ZnMgLa₂S₅ (space group Cmc2₁, No. 36), V_Zn | ML-DD-RSH-CAM (remark: further charges may be stable) | (-1/0) thermodynamic transition level above the valence band edge 1.0 eV
ML HfS₂ supported on Rh(111) | ML-r2SCAN+rVV10 | unrelaxed work of adhesion 1.6 J/m2
Al₃ZnO₅ (space group P1̄, No. 2), neutral V_Al, Al-rich conditions | ML-r2SCAN | defect formation enthalpy ΔH_f 2.9 eV
Ir₄CaAs₁₂ (space group Im3̄, No. 204) | ML-r2SCAN | ΔH_f -0.5 eV atom⁻¹
Zn₄RaBaSi₄O₁₄ (space group P1̄, No. 2) | ML-r2SCAN | ε_∞ 2.9
a-SiO₂/a-HfO₂ (oxide layer: 75% Be + 25% W) | ML-r2SCAN (remark: a learned potential made the glass; this method failed a lab check; the HfO2 is largely crystalline) | threshold voltage shift 0.10 V
ordered In₀.₈Al₀.₂P (space group I4̄, No. 82) | ML-r2SCAN | m_e* 0.12 mₑ
Cd/Cd₂SeTe(110) | ML-r2SCAN | interface energy E_int 0.4 J/m2
CS₂ (space group I4̄2d, No. 122), temperature: 300 | ML-r2SCAN | mean κ_lat at 300 K with no phonon–isotope scattering (r2SCAN phonon BTE) 31 W/(m·K)
Li₂GeI₂S₂ (space group R3̄m, No. 166) | ML-HSE06+D3 | predicted electronic band gap 1.6 eV
monolayer Bi2Se3 on WSi2(110) | ML-r2SCAN+rVV10 with HSE06 band edges (remark: this method failed a lab check) | electron Schottky barrier -0.7 eV
PoO₂ (space group Fm3̄m, No. 225), Hᵢ, at the allowed chemical potentials that minimize its formation energy | ML-r2SCAN with HSE06 band edges (remark: further charges may be stable) | formation energy with the Fermi level at midgap 0.2 eV
amorphous SiO2/HfO2 with an oxide layer of 75% Sm and 25% Yb | ML-r2SCAN (remark: a learned potential made the glass; this method failed a lab check; the HfO2 is largely crystalline) | threshold voltage shift -0.44 V
Lu₂Ag₂SeS₃ (space group C2, No. 5) | ML-r2SCAN | mean κ_lat at 300 K with no phonon–isotope scattering (r2SCAN phonon BTE) 0.8 W/(m·K)
ZrPb₂O₆ (space group P4₂/mnm, No. 136) | ML-r2SCAN | ΔH_f -1.9 eV atom⁻¹
AgZnZr₈ (space group P6̄, No. 174) | ML-r2SCAN | ΔH_f 0.0 eV atom⁻¹
interface of Ge with InₓGa₁₋ₓAs (x = 0.3125) grown on GaAs(001) | ML-HSE06 with spin–orbit coupling (remark: this method failed a lab check) | valence band step from the second layer to the first layer 0.4 eV
Co₉TbSi₄ (space group I4/mcm, No. 140) | ML-r2SCAN | ω_p 2.3 eV
amorphous arsenic-tellurium-selenium (53 at.% As, 16 at.% Te and 31 at.% Se) | ML-r2SCAN+rVV10 (remark: a learned potential made the glass) | mass density 4.8 g/cm^3
GaTlS₃ (space group P2₁/c, No. 14) | ML-r2SCAN | static dielectric constant 20
antiperovskite Ti₃AlC(100) on top of tetragonal AlInP₂(112) [zincblende (110)] | ML-r2SCAN+rVV10 with HSE06 band edges (remark: this method failed a lab check) | electron Schottky barrier 0.8 eV
MgCl₂·6H₂O (space group C2/m, No. 12) | ML-r2SCAN+rVV10 | m_e* 0.5 mₑ
orthorhombic LaScO₃(100) deposited on rhombohedral KNdTe₂(101̄1) | ML-r2SCAN+rVV10 (remark: this method failed a lab check) | interface separation energy 0.7 J/m2
amorphous cadmium-arsenic-selenium (17 at.% Cd, 64 at.% As and 19 at.% Se) | ML-r2SCAN+rVV10 (remark: a learned potential made the glass) | Young's modulus E 33 GPa
TiRe/In₂AsP(001) | ML-r2SCAN with HSE06 band edges (remark: this method failed a lab check) | electron Schottky barrier -0.1 eV
amorphous Hf74Ta16Sc10 oxide | ML-r2SCAN (remark: a learned potential made the glass) | zero-frequency dielectric constant 19
Er₂Pt/Ge(100) | ML-r2SCAN | interface energy E_int -0.6 J/m2
KRbP₂Pb₂O₈ (space group C2/c, No. 15), Pᵢ | ML-DD-RSH-CAM (remark: further charges may be stable) | (0/+1) thermodynamic transition level above the valence band edge 4.6 eV
VNbCa₂O₆ (space group P2₁/c, No. 14) | ML-r2SCAN+U and HSE06 | ε_∞ 4.8
Ge4SbPTe4 (space group R3m), P on Sb's site | ML-HSE06 (remark: further charges may be stable) | (-1/0) thermodynamic transition level above the valence band edge 0.3 eV
Cr₃Zn₃Dy₂K₄S₁₁ (space group Pc, No. 7) | ML-HSE06 (remark: 4f levels left out) | predicted electronic band gap 1.7 eV
CaSr2MgSi2O8 (space group P4/nmm), neutral O vacancy, O-rich | ML-r2SCAN | defect formation enthalpy ΔH_f 6.1 eV